Crystal, Space group, Method, Bulk modulus [GPa]
La3MgSb3Te, "I-43m, no. 217", ML-r²SCAN, 52